Values estimated by a neural network for possibly hypothetical materials

When Cr2Fe3CN6 in P63/mmc is calculated with ML-DFT-PBEsol, the shear modulus G is 150 GPa. We ran ML-r2SCAN+rVV10 on Sn0.42Zn0.39Ge0.16In0.03O1.59 glass (remark: a learned potential made the glass) and found that its Young's modulus of elasticity is 107 GPa.